Output of a DFT surrogate for possibly hypothetical materials

rhombohedral As(0001)/chalcopyrite CuAlTe$_2$(103), fit 4 / ML-r2SCAN+rVV10 (remark: this method failed a lab check) / work of separation (WoS) 0.29 J/m2
Fe$_2$MnNi$_3$B$_3$ (#69) / ML-r2SCAN / rigidity modulus 121 GPa